Estimated by a model fitted to DFT

ML-estimated hybrid DFT (HSE06) gives As(i) diffusion in diamond-cubic carbon (charge state 0) a migration barrier of 4.17 eV. ML-predicted hybrid DFT (HSE06) predicts that the complex formed by a S monovacancy and a Fe interstitial in zincblende zinc(II) sulfide (remark: shallow levels aren't counted) has a transition level above valence band (+4/+3) of 0.07 eV.